Machine-learning estimates (not simulated directly):

We ran ML-DFT (r2SCAN) on a-ZrO2 with a crystalline CuRh overlayer (remark: a learned potential made the glass; this method failed a lab check) and found that its effective work function of the metal on the dielectric is 4.70 eV.

When a-HfSiO4 with a Zr3Tl overlayer is calculated with ML-DFT (r2SCAN) (remark: a learned potential made the glass; this method failed a lab check), the effective work function of the metal on the dielectric is 3.97 eV.

When a-HfSiO4 with a Hf3Ir overlayer, with 7 interfacial O atoms per nm² is calculated with ML-DFT (r2SCAN) (remark: a learned potential made the glass; this method failed a lab check), the effective work function of the metal on the dielectric is 3.83 eV.

We ran ML-DFT (r2SCAN) on a-ZrO2 with a Zn3Ta overlayer, with 2 interfacial O atoms per nm² (remark: a learned potential made the glass; this method failed a lab check) and found that its effective work function of the metal on the dielectric is 4.08 eV.